Read every value below as a machine-learned estimate of what the stated method would give, not as a calculation or measurement. Some random noise has been added.

ML-estimated r²SCAN+rVV10 | Nb(110)/NaCl(110) with F at 1.06 monolayer coverage between film and substrate (remark: this method failed a lab check: a work of adhesion's change between two substrates) | relaxed adhesion energy (work per area to split the interface, minimized over which surface keeps the impurity) | 0.50 J/m2
Checked the ML-estimated DFT-r2SCAN dopant segregation energy (positive if the dopant prefers the semiconductor interior to every interface site) for Al (fcc) on Si(110) with an interstitial Zn atom at the interface (remark: an idealized interface) and got about -2.5 eV.
The ML-estimated DFT-r2SCAN number for the segregation energy (energy change on moving the dopant from inside the semiconductor to its most stable interface site) of the Pt interstitial at the interface between a-Zn₀.₇Zr₀.₃O₁.₃ and Si(001) (remark: an idealized interface; a learned potential made the glass) is -0.16 eV.
What does ML-estimated DFT-r2SCAN give for the minimum segregation energy (interface minus semiconductor interior, at the most favourable site) of Ge on the Si sublattice at the interface of Si(111) with an overlayer of TiNi₂Ga (relaxed from COD 1522461) (remark: an idealized interface)? 0.47 eV.
Our ML-estimated DFT-HSE06 estimate of the pair binding energy for neutral pair from neutral constituents (energy released on pairing) for the As_N-Ge_Ga complex in wurtzite GaN is 0.6 eV.
The value we adopt for the ML-estimated DFT-HSE06 E_bind for neutral pair from neutral constituents (positive means attraction) of Li on Si's site next to Sb on N's site in beta-Si3N4 (P63/m) is 5.2 eV.
Going by ML-estimated DFT-HSE06, the E$_{bind}$ (neutral defects, positive = bound) for an interstitial Hf atom complexed with substitutional Mo in elemental silicon (Si) should be 2.5 eV.
Here the interface segregation energy (lowest-energy interface site minus semiconductor bulk site) for substitutional As on the Ge site at the Gd₃Si₅/Ge(111) interface (remark: an idealized interface) is given by ML-estimated DFT-r2SCAN as -1.08 eV.
